crystal, space group, method, ΔH_f [eV/atom]
Mg56Si7As48Te, F222, ML-r2SCAN, -0.64